Predictions of a model fitted to DFT for possibly hypothetical materials (not first-principles results)

With ML-r²SCAN+rVV10, we obtain for the (120) surface of NaB3H8 [P2] a VBM depth below vacuum of 7.24 eV.
Calculations on amorphous Si52Ge26In15Zn7 oxide with ML-r²SCAN+rVV10 (remark: a learned potential made the glass) yield a density ρ of 3.44 g/cm^3.
With ML-r²SCAN on a learned potential's paths, we obtain for Va_{Ga} migration in gallia (Ga2O3) [P-421c] (ion charge: 3, path: the easiest) an E_m of 1.13 eV.
Calculations on AuSb2Se [Pmn21] with ML-r²SCAN+rVV10 yield an estimated VBM–CBM gap of 0.00 eV.
With an ML model of a learned potential, we obtain for amorphous Si88Ti12 oxynitride with 13% N a density ρ of 2.42 g/cm^3.
With ML-r²SCAN, we obtain for ZrCoNiSi2 [I-4m2] a plasma frequency of 4.37 eV.
Calculations on amorphous Ga5Te71Se24 with ML-r²SCAN with HSE06's shift (remark: a learned potential made the glass; this method failed a lab check) yield an estimated optical band gap (Tauc) of 0.59 eV.
With ML-r²SCAN, we obtain for a (1 1 2)-oriented surface of SrRhAg [Pnma] an electron work function of 3.19 eV.
With ML-r²SCAN+rVV10, we obtain for As3Se2 [R-3m] a plasma frequency of 3.72 eV.
With ML-HSE06, we obtain for ZrGeMoS6 [P-1] an estimated VBM–CBM gap of 1.04 eV.
With ML-r²SCAN, we obtain for Rh2PdPt [P4/mmm] an estimated VBM–CBM gap of 0.00 eV.
Calculations on interstitial H in In6TeO12 [R-3] with ML-r²SCAN with HSE06 band edges (remark: further charges may be stable) yield a (+/0) level relative to the valence band maximum of 2.85 eV.